Calculated results with some random noise added

We ran approximate HSE06 on C on the O sublattice next to the Sr_Zr substitutional defect in monoclinic ZrO2 and found that its -2/-4 thermodynamic level (from VBM) is 4.18 eV.

When a vacancy of Al next to a vacancy of O in θ-Al2O3 is calculated with approximate HSE06, the location of ε(0/-1) above the valence band edge is 1.72 eV.

When substitutional Nb on the Ti site directly beside substitutional Mg on the Ti site in tetragonal SrTiO3 is calculated with approximate HSE06 (remark: sensitive to the host's soft mode; the perfect host can distort, which the reference lacks; the host may rearrange around Mg_Ti–Nb_Ti(+1)), the +1/-1 thermodynamic level (from VBM) is 0.81 eV.

When S on the P sublattice and the P-on-In substitution side by side in cubic InP [F-43m] is calculated with approximate HSE06 (remark: at or just beyond a band edge in HSE06), the +2/+1 ionization level above the VBM is -0.03 eV.